Approximate values from a learned model for materials that may not exist (not first-principles results)

Task: estimate the ML-r²SCAN result for intermetallic YbPtGaAl (Pnma, no. 62).
Answer: vt 2.0 km/s

Task: estimate the ML-r²SCAN result for CaGaSi (calcium gallium silicide) (P-6m2, no. 187).
Answer: σ_abs/V for a small spherical nanoparticle in water at λ = 700–1350 nm 12 μm²/μm³

Q: What does ML-r²SCAN give for Ta5Ge6 (Cmmm)?
A: The mass-specific isochoric heat capacity at 298 K is 0.19 J/(g K).

Q: What does ML-r2SCAN shifted to the HSE06 gap give for CsSb(PO4)2 (C2/m)?
A: The direct-transition absorption onset at α = 10 × 10⁴ cm⁻¹ is 6.1 eV.